# A fitted model's guesses for real and hypothetical materials

According to ML-HSE06 hybrid DFT, tetragonal MgLaCa (#129) has an estimated band gap of 0.00 eV.

At the ML-HSE06 hybrid DFT level, triclinic Ag4Ga4TlNa4Cs3F24 (#1) shows an estimated band gap of 4.68 eV.

According to ML-HSE06 hybrid DFT, monoclinic AlIn7Se20 (#8) has an estimated band gap of 1.68 eV.

According to ML-HSE06 hybrid DFT, rhombohedral IrHfPN (#166) has an estimated band gap of 0.00 eV.

According to ML-HSE06 hybrid DFT, monoclinic MoRb2O2S2 (#14) has an estimated band gap of 3.31 eV.

According to ML-HSE06 hybrid DFT, trigonal Hg2PbF6 (#162) has an estimated band gap of 3.17 eV.

At the ML-HSE06 with spin-orbit coupling level, K2GaAs2 (P21/c) shows an estimated band gap of 1.67 eV.

According to ML-DD-RSH-CAM with spin-orbit coupling, CsBiTe2 (C2/m) has an estimated band gap of 1.13 eV.

At the ML-HSE06 hybrid DFT level, BaInBi2 (C2/c) shows an estimated band gap of 0.00 eV.

At the ML-HSE06 hybrid DFT level, monoclinic ZnSc4Ra5O7 (#12) shows an estimated band gap of 0.00 eV.

At the ML-HSE06 hybrid DFT level, Mg7CuZr8O16 (P-1) shows an estimated band gap of 0.08 eV.

According to ML-HSE06 hybrid DFT, rhombohedral SmTlS2 (#166) (remark: 4f levels left out) has an estimated band gap of 2.14 eV.

According to ML-HSE06 hybrid DFT, rhombohedral CaCdHg2Te4 (#160) has an estimated band gap of 0.88 eV.

According to ML-HSE06 hybrid DFT, Sn6PTe3S2 (C2/m) has an estimated band gap of 0.00 eV.

According to ML-HSE06 hybrid DFT, trigonal SnNdSbTe6 (#163) (remark: 4f levels left out) has an estimated band gap of 0.00 eV.

At the ML-HSE06 hybrid DFT level, trigonal Mo2WTe2S4 (#156) shows an estimated band gap of 0.13 eV.

According to ML-GW (G0W0 from HSE06), Na5AlO4 (P21/m) has an estimated band gap of 5.92 eV.

At the ML-HSE06 hybrid DFT level, triclinic V7AuGa16Cs8Se32 (#1) shows an estimated band gap of 1.39 eV.

At the ML-DD-r2SCANH with spin-orbit coupling level, monoclinic Al3AcZnO7 (#4) shows an estimated band gap of 7.09 eV.

At the ML-HSE06 hybrid DFT level, monoclinic Be2Zn2MgS5 (#13) shows an estimated band gap of 4.16 eV.

At the ML-HSE06 hybrid DFT level, orthorhombic ZrYLiS4 (#74) shows an estimated band gap of 2.07 eV.

According to ML-G0W0 with spin-orbit coupling, Ba3Sn4 (P42/mnm) has an estimated band gap of 0.49 eV.

According to ML-HSE06 hybrid DFT, PdRuO3F (P-1) has an estimated band gap of 0.93 eV.

At the ML-HSE06 hybrid DFT level, monoclinic C20H12Cl4P2 (#14) shows an estimated band gap of 3.91 eV.

At the ML-HSE06 hybrid DFT level, HfNbCoGeSe3S3 (F-43m) shows an estimated band gap of 1.05 eV.

At the ML-HSE06 hybrid DFT level, cubic Sn6Na4Cs2Se9 (#197) shows an estimated band gap of 1.85 eV.

At the ML-HSE06 hybrid DFT level, monoclinic Al3Ta2Ti4N3 (#15) shows an estimated band gap of 0.00 eV.

At the ML-HSE06 with spin-orbit coupling level, monoclinic AgLi6BaAs4P2 (#8) shows an estimated band gap of 0.00 eV.

According to ML-HSE06 hybrid DFT, Ba3Ge4 (P42/mnm) has an estimated band gap of 0.00 eV.

At the ML-HSE06 hybrid DFT level, rhombohedral Sn64Ir (#166) shows an estimated band gap of 0.00 eV.

At the ML-HSE06 hybrid DFT level, orthorhombic CdLi2Br4 (#65) shows an estimated band gap of 4.48 eV.

At the ML-HSE06 hybrid DFT level, monoclinic UCa2K3Se6 (#12) shows an estimated band gap of 2.44 eV.